* amorphous 79SnO<sub>2</sub>–21GeO<sub>2</sub> (mol%): ML-r2SCAN+rVV10 (remark: a learned potential made the glass) Young's modulus 113 GPa
* amorphous Co38B29Zr23Fe10: ML-DFT-r2SCAN (remark: a learned potential made the glass; the modulus is about 15% above a fully relaxed glass's) Young's modulus 167 GPa
* amorphous Si<sub>16</sub>Te<sub>40</sub>Se<sub>44</sub>: ML-r2SCAN+rVV10 (remark: a learned potential made the glass) Young's modulus 14.7 GPa
* amorphous Si<sub>37</sub>Sb<sub>41</sub>Se<sub>22</sub>: ML-r2SCAN+rVV10 (remark: a learned potential made the glass) Young's modulus 39.0 GPa
* amorphous 66.7PbO–14.9Al<sub>2</sub>O<sub>3</sub>–18.4ZnO (mol%): ML-r2SCAN+rVV10 (remark: a learned potential made the glass) Young's modulus 43.7 GPa
* amorphous 62.7SnO<sub>2</sub>–12.4Na<sub>2</sub>O–18.9ZnO–5.9In<sub>2</sub>O<sub>3</sub> (mol%): ML-r2SCAN+rVV10 (remark: a learned potential made the glass) Young's modulus 100 GPa
* amorphous Fe<sub>78</sub>Co<sub>10</sub>P<sub>12</sub>: ML-DFT-r2SCAN (remark: a learned potential made the glass; the modulus is about 15% above a fully relaxed glass's) Young's modulus 148 GPa
* amorphous B62Y25P13 at 2.195 g/cm³: ML-r2SCAN+rVV10 (remark: a learned potential made the glass) Young's modulus 149 GPa
* amorphous Si<sub>40</sub>As<sub>31</sub>Se<sub>29</sub>: ML-r2SCAN+rVV10 (remark: a learned potential made the glass) Young's modulus 35.3 GPa
* amorphous As<sub>20</sub>Te<sub>48</sub>Se<sub>32</sub>: ML-r2SCAN+rVV10 (remark: a learned potential made the glass) Young's modulus 17.0 GPa
* amorphous Au90La10 oxide: ML-r2SCAN+rVV10 (remark: a learned potential made the glass) Young's modulus 57 GPa
* amorphous As<sub>17</sub>Ge<sub>22</sub>Sb<sub>6</sub>In<sub>55</sub>: ML-r2SCAN+rVV10 (remark: a learned potential made the glass) Young's modulus 47.7 GPa
* amorphous Ge<sub>45</sub>Zr<sub>55</sub>: ML-r2SCAN+rVV10 (remark: a learned potential made the glass) Young's modulus 117 GPa
* amorphous Ta<sub>74</sub>Co<sub>11</sub>B<sub>6</sub>Si<sub>9</sub>: ML-DFT-r2SCAN (remark: a learned potential made the glass; the modulus is about 15% above a fully relaxed glass's) Young's modulus 169 GPa
* amorphous Ca75Ti16B9: ML-DFT-r2SCAN (remark: a learned potential made the glass; the modulus is about 15% above a fully relaxed glass's) Young's modulus 20.1 GPa
* amorphous Al<sub>0.47</sub>Ba<sub>0.31</sub>Ta<sub>0.14</sub>Ca<sub>0.08</sub>O<sub>0.24</sub>N<sub>0.803</sub>: ML-r2SCAN+rVV10 (remark: a learned potential made the glass) Young's modulus 84 GPa
* amorphous S30Ga21Se49: ML-r2SCAN+rVV10 (remark: a learned potential made the glass) Young's modulus 19.7 GPa
* amorphous Si<sub>0.83</sub>Ba<sub>0.17</sub>O<sub>0.646</sub>N<sub>0.789</sub>: ML-r2SCAN+rVV10 (remark: a learned potential made the glass) Young's modulus 115 GPa
* amorphous B40Al38Si12Y10 oxide: ML-r2SCAN+rVV10 (remark: a learned potential made the glass) Young's modulus 82 GPa
* amorphous C<sub>63</sub>Si<sub>32</sub>H<sub>5</sub> (2.001 g/cc): ML-r2SCAN+rVV10 (remark: a learned potential made the glass) Young's modulus 136 GPa
* amorphous 72.4ZnO–19.5SiO<sub>2</sub>–4.9Al<sub>2</sub>O<sub>3</sub>–3.2Ga<sub>2</sub>O<sub>3</sub> (mol%): ML-r2SCAN+rVV10 (remark: a learned potential made the glass) Young's modulus 90 GPa
* amorphous Al<sub>20</sub>Se<sub>57</sub>S<sub>23</sub>: ML-r2SCAN+rVV10 (remark: a learned potential made the glass) Young's modulus 18.1 GPa
* amorphous Si<sub>77</sub>N<sub>13</sub>B<sub>10</sub> (2.483 g/cc): ML-r2SCAN+rVV10 (remark: a learned potential made the glass) Young's modulus 135 GPa
* amorphous Sb<sub>54</sub>As<sub>12</sub>Se<sub>34</sub>: ML-r2SCAN+rVV10 (remark: a learned potential made the glass) Young's modulus 26.1 GPa
* amorphous Si77Hf23 oxynitride with 46% N: ML-r2SCAN+rVV10 (remark: a learned potential made the glass) Young's modulus 144 GPa
* amorphous Sn<sub>53</sub>Ga<sub>29</sub>H<sub>18</sub> (2.535 g/cc): ML-r2SCAN+rVV10 (remark: a learned potential made the glass) Young's modulus 79 GPa
* amorphous 66.7TiO<sub>2</sub>–29.2ZrO<sub>2</sub>–4.2Ta<sub>2</sub>O<sub>5</sub> (mol%): ML-r2SCAN+rVV10 (remark: a learned potential made the glass) Young's modulus 126 GPa
* amorphous Fe77Si23 oxynitride with 15% N: ML-r2SCAN+rVV10 (remark: a learned potential made the glass) Young's modulus 98 GPa
* amorphous Hf<sub>28</sub>Ge<sub>23</sub>As<sub>15</sub>Se<sub>34</sub>: ML-r2SCAN+rVV10 (remark: a learned potential made the glass) Young's modulus 59 GPa
* amorphous 47TiO<sub>2</sub>–43.7ZrO<sub>2</sub>–9.3Ta<sub>2</sub>O<sub>5</sub> (mol%): ML-r2SCAN+rVV10 (remark: a learned potential made the glass) Young's modulus 123 GPa
* amorphous 24.2Ga<sub>2</sub>O<sub>3</sub>–42.2SnO<sub>2</sub>–33.5SiO<sub>2</sub> (mol%): ML-r2SCAN+rVV10 (remark: a learned potential made the glass) Young's modulus 99 GPa
* amorphous Al45Ti40Zr15 oxide: ML-r2SCAN+rVV10 (remark: a learned potential made the glass) Young's modulus 141 GPa